{"compound": "Ga2SiSe", "space_group": "I-42d", "system": "Cu on the Si site", "method": "ML-DD-RSH-CAM", "remark": "further charges may be stable", "(0/−1) acceptor level above the valence band [eV]": 0.37}
{"compound": "Ag3SbSe4", "space_group": "Pmn2_1", "method": "ML-DFT (r2SCAN)", "effective mass of electrons [m₀]": 0.094}
{"compound": "zinc metavanadate", "space_group": "P-31m", "system": "H interstitial", "method": "ML-r2SCAN with HSE06 band edges", "remark": "further charges may be stable", "(0/−1) acceptor level above the valence band [eV]": 2.92}
{"compound": "RbSeO3F", "space_group": "Pnma", "method": "ML-DFT (r2SCAN)", "effective mass of electrons [m₀]": 0.78}
{"compound": "CsGe2Br5", "space_group": "Pmn21", "system": "(301) surface", "method": "ML-r2SCAN+rVV10", "E_surf [J/m²]": 0.20}
{"compound": "Ba4Al6WO16", "space_group": "I-4m2", "system": "(112) face", "method": "ML-DFT (r2SCAN)", "VBM depth below vacuum [eV]": 4.57}
{"compound": "β-Al0.25Ga1.75O3/β-Al1.25In0.25Ga0.5O3 heterostructure, strained to β-Al0.5Ga1.5O3 (010)", "method": "an ML model of a dielectric-dependent hybrid with spin–orbit coupling", "remark": "this method failed a lab check", "valence band offset ΔEv (positive if lower in β-Al1.25In0.25Ga0.5O3) [eV]": 0.17}
{"compound": "Mg4Rh3Ag", "space_group": "R-3m", "method": "ML-DFT (r2SCAN)", "shear modulus of elasticity [GPa]": 57}
{"compound": "Ba3Ga4Si4", "space_group": "Pmn21", "method": "ML-DFT (r2SCAN)", "formation energy per atom [eV/atom]": -0.46}
{"compound": "Mn2SiSe4 olivine", "system": "temp. 300 K", "method": "ML-DFT (r2SCAN)", "lattice thermal conductivity without isotope scattering [W/mK]": 1.73}
{"compound": "amorphous Al0.56Si0.28Nb0.16O1.8", "method": "ML-DFT (r2SCAN)", "remark": "a learned potential made the glass", "ε(0)": 8.1}
{"compound": "AcAl3", "space_group": "P6_3/mmc", "system": "(10-11) face", "method": "ML-DFT (r2SCAN)", "E_surf [J/m²]": 1.10}
{"compound": "NiRh2F8", "space_group": "P21/c", "system": "(121) surface, from the bulk band edges", "method": "ML-r2SCAN+U", "VBM depth below vacuum [eV]": 7.84}
{"compound": "Li4WO5", "space_group": "P-1", "system": "H interstitial", "method": "ML-DD-RSH-CAM", "remark": "further charges may be stable", "(+1/0) donor level above the valence band [eV]": 4.99}
{"compound": "Sr2RuSn2O8", "space_group": "C2/m", "method": "ML-r2SCAN+U", "remark": "without LO-TO splitting", "ω_max(Γ) [1/cm]": 637}
{"compound": "Cr", "space_group": "Im-3m", "system": "dilute La solute", "method": "ML-DFT (r2SCAN)", "E_sol relative to the pure solute element [eV]": 4.81}